Machine-learning estimates, not calculations

When Ti_Hf-Lu_Hf in ferroelectric orthorhombic HfO2 is calculated with surrogate HSE06, the binding energy E_b ((Lu_Hf-Ti_Hf)^+ formed from Lu_Hf^0 + Ti_Hf^+, positive = bound) is 0.31 eV.